A fitted model's guesses (not first-principles results).

[ML-DFT (r2SCAN)] Mg2P2O7 [C2/m]: Fröhlich electron-phonon coupling parameter for holes = 6.5
[ML-r2SCAN+rVV10 and r2SCAN] Ba2 Cu1 Ga1 S4 [P21/m]: Fröhlich electron-phonon coupling parameter for holes = 2.77
[ML-r2SCAN+rVV10 and r2SCAN] O8 P1 V1 W1 [P4mm]: Fröhlich electron-phonon coupling parameter for holes = 3.9
[ML-DFT (r2SCAN)] Cr1 Mn1 S1 [P213]: Fröhlich electron-phonon coupling parameter for holes = 0.73